Crystal & Space group & Case & Theory & Lattice contribution to the thermal conductivity at room temperature (directional average, single isotope per element, r2SCAN + BTE) [W/m·K] \\
\hline
Y2O2S & P-3m1 & temperature: 300 & ML-DFT-r2SCAN & 17 \\